{"formula": "Ga2BaLi2O2N2", "sg": "P42/m", "case": "(210) surface plane", "xc": "ML-RPBE", "adsorption energy of Cl by RPBE [eV]": -1.10}
{"formula": "In3SeS2I3", "sg": "P31m", "xc": "ML-HSE06", "predicted band gap [eV]": 1.78}
{"formula": "amorphous Ta21.1Si6.5Ca3.4O69", "xc": "ML-r2SCAN+rVV10", "remark": "a learned potential made the glass", "Young's modulus [GPa]": 81}
{"formula": "Cd4TeSe3", "sg": "P-43m", "case": "germanium replacing tellurium", "xc": "ML-HSE06", "remark": "further charges may be stable", "transition level above valence band (+1/0) [eV]": 0.58}
{"formula": "AgFe2Tl2K3F12", "sg": "P1", "xc": "ML-HSE06", "predicted band gap [eV]": 3.43}
{"formula": "GaN", "sg": "P6422", "case": "Ga–N exchange defect, charge: 0", "xc": "ML-r2SCAN", "energy to exchange two nearby atoms [eV]": 11.05}
{"formula": "amorphous GeTe (atomic ratio Ge:Te = 52:48)", "xc": "ML-HSE06", "remark": "a learned potential made the glass", "predicted gap without tail states [eV]": 1.23}
{"formula": "CuRu3Ge2", "sg": "Cmmm", "xc": "ML-r2SCAN", "plasma frequency [eV]": 5.43}
{"formula": "amorphous Sb18S9Se73", "xc": "ML-r2SCAN+D3", "remark": "a learned potential made the glass", "formation energy [eV/atom]": 0.00}
{"formula": "ZnLi2GeTe4", "sg": "I-42m", "xc": "ML-r2SCAN", "bulk modulus [GPa]": 30.6}
{"formula": "InAsP (P fraction 0.625)/Cd0.0625Mg0.9375S0.5625Se0.4375 interface, pseudomorphic on Ge(110)", "xc": "ML-HSE06 + SOC", "remark": "this method failed a lab check", "hole barrier from the first layer into the second [eV]": 1.98}
{"formula": "Fd-3m ZnRh2O4(110) on Pm-3m SrTiO3(110)", "xc": "ML-r2SCAN+rVV10 with HSE06 band edges", "valence offset (film less substrate) [eV]": 1.29}
{"formula": "Y7Ca7Sb2Te7Se10", "sg": "Cmmm", "xc": "ML-r2SCAN+rVV10", "bulk modulus [GPa]": 53}
{"formula": "GaIn3P4", "sg": "P-43m", "xc": "ML-r2SCAN+D4", "predicted band gap [eV]": 1.20}
{"formula": "BaGa3Cr9O19", "sg": "P63/mmc", "xc": "ML-r2SCAN+U", "bulk modulus [GPa]": 192}
{"formula": "GaPSb (Sb fraction 0.25)/AlAs interface, pseudomorphic on InP(110)", "xc": "ML-HSE06 + SOC", "remark": "this method failed a lab check", "electron barrier from the first layer into the second [eV]": 0.36}